At the ML-DFT-r2SCAN level, TiRuSbO6 (#55) (at 300 K) shows a κ_L (isotopically pure) of 15.7 W/m-K.
At the ML-r2SCAN+rVV10 with HSE06 band edges level, the rhombohedral RbSmS2(0001)/cubic indium antimonide (110) heterojunction (remark: 4f levels left out) shows a VBO (RbSmS2 − InSb) of 0.23 eV.
According to ML-r2SCAN+U, Mg2V4Cu3O12 (#148) has a rigidity modulus of 80 GPa.
At the ML-DFT-r2SCAN level, a Ti3Au electrode on alumina (remark: a learned potential made the glass; this method failed a lab check) shows a gate electrode EWF of 3.84 eV.
At the ML-r2SCAN+rVV10 level, a-Si0.49Zr0.34Y0.17O0.441N0.982 (remark: a learned potential made the glass) shows a Young's modulus (Y) of 153 GPa.
At the ML-r2SCAN+rVV10 with HSE06 band edges level, the α-In2Se3 monolayer (octahedral indium down)/arsenic(01-12) interface (remark: this method failed a lab check) shows an electron injection barrier of -0.33 eV.
At the ML-DFT-r2SCAN level, amorphous 88.3SiO2-9.5Y2O3-2.2Ta2O5 (mol%) (remark: a learned potential made the glass) shows an estimated E_g (with band tails) of 4.59 eV.
According to ML-r2SCAN+U, Pb4MnSb3O13 (Cm) has an electron effective mass m* of 0.75 m_0.
At the ML-r2SCAN+rVV10 level, amorphous 77SiO2-16ZrO2-7Ta2O5 (mol%) (remark: a learned potential made the glass) shows a mass density of 3.30 g cm⁻³.
At the ML-DFT-r2SCAN level, a neutral vacant S site in Ge4Au2As2S3 (#166) (S-rich) shows a defect formation enthalpy ΔH_f of 1.42 eV.
According to ML-DFT-r2SCAN, the Mn2WO4 (100) surface (#44) has a valence band maximum below the vacuum level of 3.95 eV.
According to ML-DFT-r2SCAN, LuPd6As4 (#187) has a Drude plasma frequency of 3.32 eV.
According to ML-r2SCAN+rVV10, amorphous Nb60Al34Si6 oxide (remark: a learned potential made the glass) has a Young's modulus (Y) of 83 GPa.
At the ML-DFT-r2SCAN level, Ni5InAl2 (I4/mmm) shows a Drude plasma frequency of 4.83 eV.
At the ML-DFT-r2SCAN level, Rb2NaCaInRhF9 (R3) shows a rigidity modulus of 17.3 GPa.
At the ML-DFT-r2SCAN level, a crystalline MoCu electrode on zirconia (remark: a learned potential made the glass; this method failed a lab check) shows a gate electrode EWF of 3.94 eV.
According to ML-r2SCAN+rVV10, Pna21 MgGeN2(010) on Pm-3m Rb3AuO(110) (remark: this method failed a lab check) has an interface separation energy of 0.59 J/m².
At the ML-r2SCAN+rVV10 level, NaLa5Te8 (#82) shows an electron effective mass m* of 0.67 m_0.
At the ML-DFT-r2SCAN level, HfMg2Ti10N9 (#15) shows a bulk modulus of 200 GPa.
According to ML-r2SCAN+rVV10, amorphous 59.1In2O3-22.7Ga2O3-18.2GeO2 (mol%) (remark: a learned potential made the glass) has a Young's modulus (Y) of 107 GPa.
According to ML-DFT-r2SCAN, amorphous Si77B23 oxynitride with 90% N (remark: a learned potential made the glass) has an ε_s of 7.7.
According to ML-r2SCAN+rVV10, C17H8I2O3 (#15) has an electron effective mass m* of 5.4 m_0.
At the ML-r2SCAN+U level, the (0001) surface of NiMoSe3 (R-3) shows a surface energy per unit area of 0.15 J/m².
According to ML-HSE06 + spin-orbit coupling, the AlAs0.9375Sb0.0625/In0.5625Al0.4375P interface, coherently strained to (001)-oriented In0.125Al0.875As (remark: this method failed a lab check) has a VBO (AlAs0.9375Sb0.0625 − In0.5625Al0.4375P) of 0.30 eV.